Crystal & Space group & System & Theory & Remark & Result \\
\hline
NaUTaO6 & Pnma & - & ML-HSE06 & - & electronic dielectric constant 4.01 \\
YSi & P6$_{3}$/mmc & (30-31) surface plane & ML-r2SCAN & - & work function 3.36 eV \\
a-Al$_{18.6}$Si$_{13.5}$Hf$_{4.4}$O$_{63.6}$ & - & - & ML-r²SCAN+rVV10 & a learned potential made the glass & elastic modulus 109 GPa \\
β-Ga$_{1.75}$Al$_{0.25}$O$_{3}$/β-In$_{0.25}$Bi$_{0.75}$GaO$_{3}$, (001) orientation, at the in-plane lattice constant of β-Ga$_{2}$O$_{3}$ & - & - & an ML model of a dielectric-dependent hybrid + spin-orbit coupling & this method failed a lab check & conduction band offset of β-Bi$_{0.75}$In$_{0.25}$GaO$_{3}$ with respect to β-Al$_{0.25}$Ga$_{1.75}$O$_{3}$ -0.37 eV \\
NbO$_{2}$(100)/Bi$_{2}$Te$_{2}$Se(0001) interface & - & - & ML-r²SCAN+rVV10 with HSE06 band edges & - & valence band offset of NbO$_{2}$ with respect to Bi$_{2}$Te$_{2}$Se 0.08 eV \\
Tc$_{3}$VC$_{2}$Sb$_{2}$ & P3m1 & (0001) surface plane & an ML model of the study of adsorption in HSE06 (starting from r²SCAN+rVV10's structures) & - & E$_{ads}$(S) from HSE06 -0.99 eV \\
LaNiGa2 & Cmcm & - & ML-r2SCAN & - & ρ(300 K) 47 μΩ·cm \\
GaGe$_{2}$Si$_{4}$As & Pmm2 & - & ML-r²SCAN and r²SCAN+rVV10 & - & electronic dielectric constant 12.5 \\
a-Zn$_{27.4}$Hf$_{13.7}$Al$_{1.7}$O$_{57.3}$ & - & - & ML-r²SCAN+rVV10 & a learned potential made the glass & elastic modulus 108 GPa \\
NaSi$_{2}$N$_{3}$ & Cmc2$_{1}$ & $\mathrm{N_{i}}$ center, defect formation energy minimized over growth conditions & ML-r²SCAN with HSE06 band edges & further charges may be stable & defect formation energy at mid-gap 5.35 eV \\
Ir(001)/TaSi$_{2}$(0001) stack & - & - & ML-r²SCAN+rVV10 & this method failed a lab check & ideal work of separation 5.93 J/m² \\
La$_{2}$O$_{2}$Se(01-11) covered by YCuS$_{2}$(100) & - & - & ML-r²SCAN+rVV10 & this method failed a lab check & ideal work of separation 0.73 J/m² \\
Pt$_{3}$In/Ge(111) & - & - & ML-r2SCAN & - & areal energy density of the interface -0.25 J/m² \\
ordered Mg$_{0.75}$Cd$_{0.25}$Sb$_{2}$ & C222 & - & ML-r²SCAN+rVV10 & - & average electron effective mass 0.229 m_0 \\
Fr$_{2}$Ga$_{2}$Sb$_{2}$O$_{7}$ & P-3m1 & - & ML-HSE06 & - & electronic dielectric constant 3.12 \\
Ag$_{3}$Sb/SiGe(100) & - & - & ML-r2SCAN & - & areal energy density of the interface 0.64 J/m² \\
Sc$_{5}$As$_{2}$S & Pnma & neutral $\mathrm{V_{Sc}}$ center, in the scandium-rich limit & ML-r2SCAN & - & formation energy E$_{f}$ 1.19 eV \\
CrV$_{3}$O$_{9}$ & P-62m & - & ML-r²SCAN+U & - & elastic shear modulus 27.2 GPa \\
ordered Mg$_{0.5}$Cd$_{0.5}$GeAs$_{2}$ & I-4 & - & ML-r2SCAN & - & electronic dielectric constant 12.0 \\
InP$_{0.5}$As$_{0.5}$/Al$_{0.375}$In$_{0.625}$P, (001) orientation, at the in-plane lattice constant of GaAs & - & - & ML-HSE06 + spin-orbit coupling & this method failed a lab check & valence band offset of InAs$_{0.5}$P$_{0.5}$ with respect to In$_{0.625}$Al$_{0.375}$P 0.67 eV \\
CaAgAu$_{3}$ & Cmcm & - & ML-r2SCAN & - & formation enthalpy -0.44 eV atom⁻¹ \\
Sr$_{3}$IrIn$_{3}$ & Imm2 & - & ML-r2SCAN & - & elastic shear modulus 17.3 GPa \\
Tl(0001)/monolayer HfSe$_{2}$ junction & - & - & ML-r²SCAN+rVV10 with HSE06 band edges & this method failed a lab check & Schottky barrier Φ$_{n}$ 0.18 eV \\
a-Ta$_{14.1}$Si$_{8.8}$Zr$_{6.3}$Al$_{2.2}$O$_{68.7}$ & - & - & ML-r²SCAN+rVV10 & a learned potential made the glass & gravimetric density 5.45 g/cc \\